Estimated by a model fitted to DFT

formula, symmetry, system, method, remark, result
zinc-blende AlAs, -, Nb substituting for Al paired with interstitial O, ML-HSE06, shallow levels aren't counted, energy of the +2/+1 transition above the valence band top 0.64 eV
α-Al2O3, -, C substituting for Al directly beside an interstitial K atom, estimated HSE06, shallow levels aren't counted, E(-1/-2) − E_VBM 5.63 eV
wurtzite ZnO, P63mc, Ga on Zn's site next to Zn on O's site, ML-predicted HSE06, shallow levels aren't counted, +2/+1 charge-state transition energy above the VBM 1.23 eV
monoclinic HfO2, -, nitrogen substituting for oxygen paired with silicon at an oxygen site, ML-HSE06, shallow levels aren't counted, "+3/+1 level, VBM-referenced 2.93 eV"
zinc-blende ZnS, F-43m, complex of a F atom occupying a S site and a H interstitial, estimated HSE06, shallow levels aren't counted, ε(+2/0) above the valence band maximum 1.39 eV
w-AlN, -, Mg on Al's site next to W on Al's site, ML-estimated HSE06, shallow levels aren't counted, transition level above valence band (-1/-2) 5.41 eV
cubic Sc2O3, Ia-3, complex of Fe replacing a Sc atom and Si substituting for Sc, ML-HSE06, shallow levels aren't counted, transition level above valence band (+2/+1) 0.93 eV
zinc-blende GaP, F-43m, In-on-Ga substitution paired with a single N interstitial at nearest-neighbour distance, ML-HSE06, shallow levels aren't counted, thermodynamic 0/-1 level above the valence band 1.07 eV
zinc-blende GaAs, -, Ta_Ga-Zn_Ga pair, ML-predicted HSE06, shallow levels aren't counted, transition level above valence band (+1/0) 0.88 eV
C, Fd-3m, "Mg on C's site next to interstitial vanadium (V, which isn't a vacancy)", ML-estimated HSE06, shallow levels aren't counted, (0/-1) thermodynamic transition level above the valence band edge 3.66 eV
HfZrO4, Pc, "nearest-neighbor pair of P substituting for O and Na at a Hf site, an ordered alloy", estimated HSE06, shallow levels aren't counted, ε(+2/0) above the valence band maximum 2.68 eV
tetragonal SrTiO3, -, one W atom in place of a host Sr atom as a nearest neighbour of substitutional Hf on the Sr site, estimated HSE06, shallow levels aren't counted, +3/+2 ionization level above the VBM 3.1 eV
MgO, Fm-3m, As on O's site next to interstitial Li, estimated HSE06, shallow levels aren't counted, +5/+4 ionization level above the VBM 0.18 eV
rutile SnO2, P42/mnm, Li on the Sn site paired with a Na atom at an interstitial site, ML-predicted HSE06, shallow levels aren't counted, E(0/-1) − E_VBM 0.87 eV
bulk 2H-MoS2, -, Y at a site normally held by Mo as a nearest neighbour of Si substituting for Mo, estimated HSE06, shallow levels aren't counted, transition level above valence band (-1/-2) 0.62 eV
β-Si3N4, -, La_Si substitution next to Si on the N site, ML-estimated HSE06, shallow levels aren't counted, transition level above valence band (+3/+2) 1.07 eV
bulk 2H-WSe2, -, La substituting for W immediately neighbouring an interstitial Li atom, estimated HSE06, shallow levels aren't counted, thermodynamic 0/-1 level above the valence band 0.67 eV
h-BN, P63/mmc, Sc on B's site next to Si on B's site, estimated HSE06, shallow levels aren't counted, 0/-1 level relative to the VBM 3.72 eV
InGaZnO4, P2/m, "Sc substituting for In immediately neighbouring Y on the Ga sublattice, an ordered alloy", estimated HSE06, shallow levels aren't counted, energy of the +1/0 transition above the valence band top 0.15 eV
ceria (CeO2), Fm-3m, nickel at a cerium site paired with yttrium at a cerium site, ML-predicted HSE06, shallow levels aren't counted, ε(+1/0) referenced to the valence band edge 0.67 eV
"hafnon, HfSiO4", -, boron at a hafnium site next to interstitial potassium, ML-estimated HSE06, shallow levels aren't counted, ε(-1/-2) above the valence band maximum 5.93 eV
β-Ga2O3, -, substitutional molybdenum on the gallium sublattice paired with a Cl_i interstitial, ML-HSE06, shallow levels aren't counted, (0/-1) level measured from the valence band maximum 3.77 eV
"SiGe, ordered as zinc blende (the real alloy is random)", -, substitutional B on the Ge sublattice next to Nb on the Ge site, ML-estimated HSE06, shallow levels aren't counted, 0/-1 thermodynamic level (from VBM) 0.97 eV
zinc-blende ZnTe, -, single Cu interstitial with substitutional Zr on the Zn site as its nearest neighbour, ML-estimated HSE06, shallow levels aren't counted, ε(+3/+1) − E_V 0.86 eV
Cu2O, Pn-3m, first-neighbour pair formed by the S-on-O substitution and Ga on the Cu sublattice, surrogate HSE06, shallow levels aren't counted, position of the +2/+1 level above the VBM 0.62 eV
alpha-quartz SiO2, P3221, Fe_Si substitutional defect as a nearest neighbour of one Ba atom in place of a host Si atom, ML-HSE06, shallow levels aren't counted, E(0/-1) − E_VBM 2.54 eV
wurtzite GaN, -, K at a Ga site next to Sc in place of one Ga atom, ML-predicted HSE06, shallow levels aren't counted, +2/+1 charge-state transition energy above the VBM 0.01 eV
monoclinic ZrO2, -, Al_Zr-O_i pair, ML-predicted HSE06, shallow levels aren't counted, 0/-1 thermodynamic level (from VBM) 1.52 eV
orthorhombic Si2N2O, -, Hf_Si-P_Si complex, ML-HSE06, shallow levels aren't counted, ε(-1/-3) referenced to the valence band edge 6.01 eV
tungstenite (WS2), P63/mmc, first-neighbour pair formed by the Re-on-W substitution and a vacant W site, ML-estimated HSE06, shallow levels aren't counted, thermodynamic -2/-3 level above the valence band 1.5 eV
germanium, -, K on the Ge site beside substitutional Al on the Ge sublattice, estimated HSE06, shallow levels aren't counted, 0/-1 level relative to the VBM 0.46 eV
rhombohedral perovskite LaAlO3, -, As_La-Li_La pair, ML-estimated HSE06, shallow levels aren't counted, transition level above valence band (+3/+2) 0.06 eV